Estimates, from a fitted model

ML-estimated band gap [electron volts]:
Tl₂Cd₀.₀₆Hg₀.₉₄GeTe₄ = 0.56
Pr₃Ge₂Cl₂.₇F₀.₃O₇ = 4.8
Pb₀.₈₁Ge₀.₁₉Se = 0.29
Zn0.94Sb0.06O = 3.3
Ga₂SrGeS₆ (R3, #146) = 3.2
SnNa₄S₄O₁₆ = 5.1
Yb₁₅B₈O₂₅ = 1.4
SmK₃P₂S₈ = 3.0
Cu₃SrGe₄O₁₂ = 2.4
Bi₄Al₃Sr₃ = 0.17
ZnTe₉ = 0.66
Cr₀.₈V₀.₂GeS₃ = 1.0
Yb₃PrS₆ = 1.7
BeSc₂BaTe₄Se = 1.1
AgNa₂SbS₃ = 2.1
La₃Cs₉Si₂Br₂₆ = 4.6
InCuSe2.3 = 1.0
Cu₂Ga₂TeSe₂.₉₇S₀.₀₃ = 1.5
Zn(AgTe)2 = 1.0
Cs₀.₂Tl₀.₈Br₃ (C2/m, #12) = 2.1
LiFeS2 = 1.2
MgO₀.₉₃Fe₀.₀₇ = 4.9
Mg₄SrBa₄Sb₆ = 0.9
SrFe2S3 = 0.21